Machine-learning estimates, not calculations

ML-HSE06 gives the (Li_i + Cr_i) complex in 4H-silicon carbide a binding energy (positive if they attract) (Cr_i(+2) + Li_i(+1) → Cr_i–Li_i(+3)) of -0.49 eV. surrogate HSE06 gives Lu on Hf's site next to Sn on Hf's site in monoclinic HfO2 [P21/c] a binding energy (positive if they attract) (between neutral defects) of 0.15 eV. surrogate HSE06 predicts that the (Ni_i + Cd_Ga) complex in α-gallium nitride has a binding energy (positive if they attract) (Cd_Ga(-1) + Ni_i(+2) → Cd_Ga–Ni_i(+1)) of 1.38 eV. ML-estimated HSE06 gives the (Ti_Si + Ag_Si) complex in silicon-I a binding energy (positive if they attract) (Fermi level at the conduction band's bottom) of 0.78 eV.